According to ML-HSE, a (20-1)-oriented surface of monoclinic AsSe2 (space group C2/m) (from the bulk band edges) has an IP of 5.28 eV.
According to an ML model of a dielectric-dependent hybrid + spin-orbit coupling, the KNbO3–BaxPb1−xSnO3 (x = 0.5) heterointerface, (001) orientation, at the in-plane lattice constant of KTa0.5Nb0.5O3 (remark: this method failed a lab check) has a barrier height for electrons going from KNbO3 to Ba0.5Pb0.5SnO3 of 0.36 eV.
According to ML-HSE06 + spin-orbit coupling, the GaAs1−xSbx (x = 0.5)–InxGa1−xAs (x = 0.125) heterointerface, (001) orientation, at the in-plane lattice constant of GaAs (remark: this method failed a lab check) has a barrier height for electrons going from GaAs0.5Sb0.5 to In0.125Ga0.875As of -0.34 eV.
According to ML-GGA-PBEsol, hexagonal BiCuCa (space group P63/mmc) has a shear elastic modulus of 31.0 GPa.
According to an ML model of the study of a defect (r2SCAN, against HSE06's band edges, with one trapped carrier's self-interaction removed), the Zr_{Mo} defect in rhombohedral MoSr3O6 (space group R-3) (remark: further charges may be stable) has a defect formation energy at mid-gap under the most favorable growth conditions of 1.68 eV.
At the ML-r2SCAN+rVV10 level, monoclinic ordered Hg0.5Zn0.5Te (space group Cm) shows an average lattice thermal conductivity κ_L at 300 K without isotope scattering (Boltzmann transport equation, r2SCAN) of 1.01 W/(m K).
According to ML-r2SCAN+rVV10, a ZrC(100) contact to monolayer InSe has an unrelaxed work of adhesion of 0.48 J m-2.
According to ML-r2SCAN with HSE06's shift, amorphous Al70Zr12Si10Hf8 oxynitride with 46% N (remark: a learned potential made the glass; this method failed a lab check) has an estimated E_g (Tauc) of 3.94 eV.
At the ML-r²SCAN level, cubic CoMnHf2 (space group I-43m) shows a shear elastic modulus of 83 GPa.
At the ML-r2SCAN+D4 level, a (210)-oriented surface of orthorhombic BiSb (space group Pnma) shows a work function Φ of 4.15 eV.
At the ML-r²SCAN level, triclinic Os6Co11Al6Mn3 (space group P-1) shows a formation enthalpy of -0.23 eV atom⁻¹.
According to ML-r²SCAN, tetragonal Cr5Re3Ge3Ir12 (space group P-4m2) has a ρ(300 K) of 46.3 μΩ cm.
At the ML-r²SCAN level, orthorhombic Zn3Mg3As2S11 (space group Cmce) (for T = 300 K) shows a phonon thermal conductivity of the isotopically pure crystal of 2.93 W/(m K).
At the ML-r2SCAN+rVV10 level, an AuAl2(111) contact to monolayer phosphorene shows an unrelaxed work of adhesion of 1.03 J m-2.
According to ML-HSE, triclinic Al6Ra2Ba4O15 (space group P-1) has an electronic part of the relative permittivity (ε_el) of 2.97.
At the ML-r²SCAN level, S and Fe on each other's sites in Fe2VS4 (space group P-1) (charge: 0) shows a formation energy of a pair of neighbouring anti-site defects of 3.82 eV.
At the ML-GGA-PBEsol level, hexagonal Al6Y10Te5 (space group P63cm) shows a bulk modulus B of 66 GPa.
According to ML-r2SCAN+rVV10 with HSE06 band edges, tetragonal Ga2AsP(100) [zincblende (110)] grown on trigonal Cs2PtC2(10-10) has a barrier height for holes going from Ga2AsP to Cs2PtC2 of -1.24 eV.
According to ML-r2SCAN+rVV10, the hexagonal GaS(0001)/H-phase Ti2AlN(0001) interface (remark: this method failed a lab check) has an interfacial work of separation of 2.39 J m-2.
At the ML-r²SCAN level, a (10-14)-oriented surface of rhombohedral Ga2CaP2 (space group R-3m) shows an IP of 3.38 eV.
At the ML-r2SCAN+rVV10 with HSE06 band edges level, the H_{i} defect in orthorhombic InBiS3 (space group Pnma) (growth conditions most conducive to defect formation) (remark: further charges may be stable) shows a defect formation enthalpy with the Fermi energy at midgap of 0.61 eV.
At the ML-HSE level, tetragonal Sn2Ca2TeP2O10 (space group P4/nmm) shows an estimated band gap E_g of 2.38 eV.
According to ML-r²SCAN, amorphous Si84Sc11Dy5 oxide (remark: a learned potential made the glass) has a ΔE_f of -3.00 eV atom⁻¹.
According to ML-r²SCAN, Co on amorphous HfO2 (remark: a learned potential made the glass) has an unrelaxed W_sep of 2.06 J m-2.
According to ML-r²SCAN, GaN(10-10) covered by TiPdGe has an interface energy per unit area of 0.78 J m-2.
At the ML-r2SCAN+rVV10 level, monoclinic C4H5N5Se4 (space group Pc) shows a formation enthalpy of 0.11 eV atom⁻¹.
At the ML-r²SCAN level, trigonal Bi3Zr3Hf6Gd4 (space group P-3m1) shows a formation enthalpy of -0.27 eV atom⁻¹.
At the ML-r²SCAN level, Mn and Ta on each other's sites in hexagonal MnTaGe (space group P-62m) (charge: 0) shows a formation energy of a pair of neighbouring anti-site defects of 1.13 eV.
At the ML-r²SCAN level, a (001)-oriented surface of orthorhombic Pd10Ca2H (space group Cmm2) shows a work function Φ of 4.40 eV.
At the ML-r²SCAN level, cubic SnAu2AgSr (space group F-43m) shows an intraband plasma frequency of 5.20 eV.
According to ML-HSE, a (001)-oriented surface of triclinic BaB2O4 (space group P-1) (from the bulk band edges) has an IP of 6.69 eV.
At the ML-r2SCAN+rVV10 level, AsSbSe glass (atomic ratio As:Sb:Se = 50:21:29) (remark: a learned potential made the glass) shows a Young's modulus of 23.2 GPa.